Learned estimates of DFT results for known or invented materials (not first-principles results)

ML-r²SCAN gives Ca4GaIr3 (321) (I4/mcm, tetragonal) an E_vac − EF of 2.88 eV. ML-r²SCAN gives MgS4TiV (P4122, tetragonal) a formation energy of -1.48 eV/atom. ML-r²SCAN+rVV10 predicts that melt-quenched amorphous Ta16.1Al13.4Sc4O66.4 (remark: a learned potential made the glass) has a ρ of 6.01 g cm⁻³. ML-r²SCAN+rVV10 with HSE06 band edges predicts that P6/mmm TaB2(10-11) on F-43m InAs(100) (remark: this method failed a lab check) has an electron barrier height of -0.20 eV. an ML model of a learned potential gives melt-quenched amorphous TeSe3 a ρ of 4.63 g cm⁻³. ML-r²SCAN gives AlGaAs2 (001) contacted by Zr2Ga an areal energy density of the interface of -0.06 J/m². ML-HSE06 predicts that Ga2Ge2KN2Th2 (R-3m, rhombohedral) has a predicted electronic band gap of 0.00 eV. ML-r²SCAN gives Sr3Pd4As4 (Immm) a formation energy of -0.96 eV/atom. ML-r²SCAN+rVV10 predicts that Bi2S3Sb9Te18 (I4/mmm, tetragonal) has a formation energy of -0.09 eV/atom. an ML model of a dielectric-dependent hybrid + spin-orbit coupling gives a β-(Al0.75In0.25)2O3/β-LuGaS3 heterostructure on a (010) β-Ga2O3 substrate (remark: this method failed a lab check) a VBO (first layer − the second layer) of -0.55 eV. ML-r²SCAN+rVV10 gives Bi2Cl9Cs3 (P-3m1, trigonal) a mh of 1.17 m_0. ML-r²SCAN predicts that BaLa3V4O12 (Pm) has a formation energy of -3.22 eV/atom.